Surrogate-model predictions

ML-estimated HSE run on ZrSiO4 [I41/amd], B on Zr's site next to P on Si's site finished: pair binding energy ((B(Zr)–P(Si))• formed from B(Zr)× + P(Si)•, > 0 is attractive) = 0.46 eV
estimated HSE run on AlN, Zr-Sc pair (ZrAl–ScAl) (remark: shallow levels aren't counted) finished: (+1/0) CTL above the VBM = 4.26 eV
ML-HSE run on CaF₂ [Fm3̄m], Li-C pair (LiCa–CCa) finished: pair binding energy ((C(Ca)–Li(Ca))•• formed from C(Ca)•• + Li(Ca)×, > 0 is attractive) = 1.04 eV
ML-predicted HSE run on monoclinic HfO₂ [P2₁/c], Sn-Na pair (SnHf–NaHf) finished: pair binding energy ((Na(Hf)–Sn(Hf))′′′ formed from Na(Hf)′′′ + Sn(Hf)×, > 0 is attractive) = 0.18 eV
ML-estimated HSE run on monoclinic ZrO₂, Na-Sn pair (Naᵢ–Sn(Zr)) finished: pair binding energy ((Sn(Zr)–Naᵢ)′ formed from Sn(Zr)′′ + Naᵢ•, > 0 is attractive) = 0.65 eV
ML-HSE run on α-quartz SiO₂ [P3₂21], Li-Ge pair (Liᵢ–Ge(Si)) finished: pair binding energy (neutral defects, > 0 is attractive) = 1.8 eV
ML-estimated HSE run on α-SnO [P4/nmm], I on O's site next to P on O's site finished: pair binding energy (neutral defects, > 0 is attractive) = 1.06 eV
surrogate HSE run on molybdenite (MoS₂) [P6₃/mmc], Si-Se pair (SiMo–SeS) finished: pair binding energy (Fermi level in the middle of the gap, > 0 is attractive) = 0 eV